These notes report only estimates from a machine-learned model of what the named methods would give, not calculations or measurements. Some random noise has been added.

We report the estimated r2SCAN minimum segregation energy (interface minus semiconductor interior, at the most favourable site) for a single Nb interstitial at an interface site in the GdSi2 (ThSi2 type)/Ge(111) stack (remark: an idealized interface) as -2.9 eV.
[estimated HSE06] The complex binding energy (sum of the two neutral formation energies minus that of the neutral pair) for Zn substituting for Si next to interstitial Fe in SiGe (F-43m) is 1.4 eV.
Based on estimated r2SCAN, the separation energy per unit area (after relaxation, impurity kept on the side that minimizes the energy) for K(110) deposited over an amount of Cr equivalent to 1.57 ML on TiSi(001) (FeB structure) (remark: not checked against measurements) is estimated at 0.9 J/m2.
The estimated HSE06 neutral-pair binding energy for the nearest-neighbour pair of a single Na interstitial and B at an interstitial site in bulk hexagonal BN is about 2.1 eV.
For the interfacial work of separation (both surfaces relaxed, impurity retained by the one that binds it more strongly) for the Sn(100)/TaSi2(10-11) (C40 structure) boundary decorated with 8.1e14 Cr atoms per square centimetre (remark: not checked against measurements), the estimated r2SCAN value is 1.9 J/m².
If estimated HSE06 is used for one Ga atom in place of a host La atom and an empty O lattice site in adjacent positions in the hexagonal La2O3 lattice, the resulting pair dissociation energy (energy needed to split the neutral pair into isolated neutral defects) is 0.7 eV.
For reference, the estimated HSE06 interstitial-to-cluster binding energy for the defect in germanium made by adding interstitial H to a complex of one vacancy and four Sb on adjoining lattice sites (remark: all defects neutral) is 1.1 eV.
According to estimated r2SCAN+rVV10, the relaxed separation work for the Ag(001)/Si-ended A15-type V3Si(111) junction incorporating C impurities at 3.5e14 cm⁻² (remark: this method has passed no lab check, and failed one on pairs that react) equals about 1.9 J/m².
